compound, symmetry, theory, estimated band-gap energy [eV]
Ge3InN5, P212121, ML-DD-RSH-CAM with spin-orbit coupling, 3.28
La3MoO13Y2, P31m, ML-HSE06, 2.12
Br6InRb2Tl, R3, ML-HSE06, 2.92
TlCa2Br5, Cmcm, ML-HSE06, 4.87
MnAl4CdS8, Pc, ML-HSE06, 3.95
AgPd(IO3)3, P-1, ML-HSE06, 3.23
Al2Ca4Sb2Se3, P63/mmc, ML-HSE06, 1.21
RbAuUSe2S, C2/m, ML-HSE06, 1.84
C40H28N2MgO6, P-1, ML-HSE06, 2.95
C10H19NO, P21, ML-HSE06, 6.24
LiNaO6V2, C2/c, ML-GW (G0W0 from r²SCAN), 5.62
Ag2Cl6Zr, I-4m2, ML-HSE06, 3.47